| formula | method | remark | result |
|---|---|---|---|
| Al (111)/La-ended X1 oxyorthosilicate-structured La2SiO5 (010) | ML-r²SCAN+rVV10 with HSE06 band edges | - | electron barrier 1.7 eV |
| R-3c AlF3 (10-14)/F-43m ZnSe (110) junction | ML-r²SCAN+rVV10 | this method failed a lab check | work of separation 0.5 J/m² |